InxAl1−xAs (x = 0.1875)/Al0.1875Ga0.8125As0.25P0.75 heterojunction, strained to GaP (001) by ML-HSE06 with spin–orbit coupling (remark: this method failed a lab check) -> electron barrier from the first layer into the second 0.41 eV